Estimates, from a fitted model

# ML-estimated second-order elastic constant C11 [GPa]; ML-estimated θ_D [kelvins]
Mn3Ga2Si3O12 = 292 633
Zn0.28O1.72N2 = 28.3 232
elemental fluorine (Fm-3m) = 6.9 159
LiBrO3 = 67 322
LiBr0.95Cl0.05 (P63mc) = 36.9 232
Pd0.07Rh0.93 = 405 458
NiO0.9S0.1 = 294 546
NiCdF4 = 153 361
MoNbTa = 337 307
RbSrF3 = 87 295
Mo0.2W0.8Se2 = 201 241
Ni3Tl10Cl16 = 31.7 138
Au3MoBa3 = 50 124
K2PbI6 = 18.6 102
InIr4La = 242 218
Bi2C2O7 = 119 306